Crystal  Space group  System  Method  Remark  (0/+1) defect level above the top of the valence band [eV]
AgTlTe  Pnma  substitutional lead on the thallium site (Pb_{Tl})  ML-r²SCAN+rVV10 with HSE06 band edges  further charges may be stable  1.09
tetragonal platinum(II) sulfide  -  hydrogen in an interstitial position (Hᵢ)  ML-DD-RSH-CAM  further charges may be stable  1.62
BaTiO₃ (barium titanate)  Pnma  oxygen vacancy (V_{O})  ML-DD-RSH-CAM  further charges may be stable  4.42
AgAlS₂ (silver aluminum sulfide)  I4̄2d  substitutional fluorine on the sulfur site (F_{S})  ML-r²SCAN with HSE06 band edges  further charges may be stable  2.36
CuC2N3  Cmcm  Ni on Cu's site  ML-r²SCAN+rVV10 with HSE06 band edges  further charges may be stable  1.08
Sc₄Au₃AgO₈  P2/m  scandium vacancy (V_{Sc})  ML-r²SCAN with HSE06 band edges  further charges may be stable  0.12
AgHg2GaTe4  I-42m  Pm on Hg's site  ML-DFT-HSE06  further charges may be stable; 4f levels left out  0.58
CaTa₂O₆ (calcium metatantalate)  P4₂/mnm  substitutional tungsten on the tantalum site (W_{Ta})  ML-DD-RSH-CAM  further charges may be stable  3.80
ZnGeAs₂ (zinc germanium arsenide)  I4̄2d  substitutional aluminum on the zinc site (Al_{Zn})  ML-r²SCAN with HSE06 band edges  further charges may be stable  1.07
YN (yttrium nitride)  Fm3̄m  hydrogen in an interstitial position (Hᵢ)  ML-r²SCAN with HSE06 band edges  further charges may be stable  1.06
La2MgHfO6  P21/c  N on O's site  ML-DFT-HSE06  further charges may be stable  1.65
SrCuSbOSe2  P21/m  F on O's site  ML-DFT-HSE06  further charges may be stable  1.22
Tm2Ti2O7  Fd-3m  Cr on Ti's site  ML-DD-RSH-CAM  further charges may be stable; 4f levels left out  1.30
Li₄GeO₄ (lithium orthogermanate)  Cmcm  oxygen vacancy (V_{O})  ML-r²SCAN with HSE06 band edges  further charges may be stable  2.52
AuK₂Sb  Cmcm  substitutional astatine on the potassium site (At_{K})  ML-DFT-HSE06  further charges may be stable  0.68
YVO₄ (yttrium orthovanadate)  I4₁/a  substitutional chlorine on the oxygen site (Cl_{O})  ML-DFT-HSE06  further charges may be stable  2.55
InGaO3  P63/mmc  Cl on O's site  ML-DFT-HSE06  further charges may be stable  3.28
Er2HfS5  Pnma  Cl on S's site  ML-r²SCAN with HSE06 band edges  further charges may be stable; 4f levels left out  2.04
ZnO (zinc oxide)  P6₃mc  substitutional aluminum on the zinc site (Al_{Zn})  ML-DD-RSH-CAM  further charges may be stable  3.90
LaZnGeN3  P21  Gd on Zn's site  ML-r²SCAN with HSE06 band edges  further charges may be stable; 4f levels left out  3.14
Ga₂GeSi₂Te₃  P1̄  substitutional tin on the gallium site (Sn_{Ga})  ML-DFT-HSE06  further charges may be stable  0.78
BaMgBiF  P4/nmm  O on Bi's site  ML-r²SCAN+rVV10 with HSE06 band edges  further charges may be stable  1.31
SnCdCu₂Se₂S₂  Fmm2  tin vacancy (V_{Sn})  ML-r²SCAN with HSE06 band edges  further charges may be stable  0.60
In₂SrBaSe₅  Cc  substitutional bromine on the selenium site (Br_{Se})  ML-r²SCAN+rVV10 with HSE06 band edges  further charges may be stable  1.97